Machine-learning estimates, not calculations

We ran ML-estimated r2SCAN+rVV10 on LaGa2(10-12) [P6/mmm] with a NbP(001) [I4_1md] overlayer and found that its work of separation (WoS) is 2.7 J/m^2.

We ran ML-estimated r2SCAN+rVV10 on P-3m1 SrMg2Sb2(0001) on I4/mmm SnF4(001) and found that its work of separation (WoS) is 0.77 J/m^2.

When Ag(001) deposited on W2B(101) (CuAl2 structure) is calculated with ML-estimated r2SCAN+rVV10 (remark: this method has passed no lab check, and failed one on pairs that react), the interfacial cleavage energy is 2.98 J/m^2.

When Cu2MgSiS4(010) [Pmn2_1] with a LaZn(100) [Pm-3m] overlayer is calculated with ML-estimated r2SCAN+rVV10 (remark: this method failed a lab check: work of separation), the work of separation (WoS) is 1.52 J/m^2.

We ran ML-estimated r2SCAN+rVV10 on CuSbS2(100) [Pnma] with a TiAl3(101) [I4/mmm] overlayer (remark: this method failed a lab check: work of separation) and found that its work of separation (WoS) is 2 J/m^2.

When TiN(001) on N-ended Ti3AlN(111) (antiperovskite structure) is calculated with ML-estimated r2SCAN+rVV10 (remark: this method has passed no lab check, and failed one on pairs that react), the interfacial cleavage energy is 2.14 J/m^2.

When Nb5N6(0001) [P6_3/mcm] with a TmIn3(110) [Pm-3m] overlayer is calculated with ML-estimated r2SCAN+rVV10, the work of separation (WoS) is 2.38 J/m^2.

We ran ML-estimated r2SCAN+rVV10 on BaMg2Sb2(0001) [P-3m1] with an YZn(100) [Pm-3m] overlayer (remark: this method failed a lab check: work of separation) and found that its work of separation (WoS) is 1.46 J/m^2.

When YCuO2(11-20) [P6_3/mmc] with a KAuO2(010) [Pmmm] overlayer is calculated with ML-estimated r2SCAN+rVV10, the work of separation (WoS) is 0.8 J/m^2.

When ScCl3(0001) [R-3] with a WS2(0001) [P6_3/mmc] overlayer is calculated with ML-estimated r2SCAN+rVV10, the work of separation (WoS) is 0.21 J/m^2.

We ran ML-estimated r2SCAN+rVV10 on Na2O(111) [Fm-3m] with a Zr(0001) [P6_3/mmc] overlayer (remark: this method failed a lab check: work of separation) and found that its work of separation (WoS) is 0.53 J/m^2.

When Ni3Sn4(20-1) [C2/m] with a PdGa(110) [P2_13] overlayer is calculated with ML-estimated r2SCAN+rVV10, the work of separation (WoS) is 2.51 J/m^2.

When SmSF(001) [P4/nmm] with a Pd7Se2(10-1) [P2_1/c] overlayer is calculated with ML-estimated r2SCAN+rVV10 (remark: this method failed a lab check: work of separation), the work of separation (WoS) is 1.25 J/m^2.

When AuSn4(001) [Ccce] with a V(100) [Im-3m] overlayer is calculated with ML-estimated r2SCAN+rVV10, the work of separation (WoS) is 2.98 J/m^2.

When P63/mmc Ta3AlC2(0001) on P4/mmm NbRu(110) is calculated with ML-estimated r2SCAN+rVV10, the work of separation (WoS) is 5.61 J/m^2.

We ran ML-estimated r2SCAN+rVV10 on P63mc GaN(10-10) on R-3m B6As(0001) and found that its work of separation (WoS) is 3.67 J/m^2.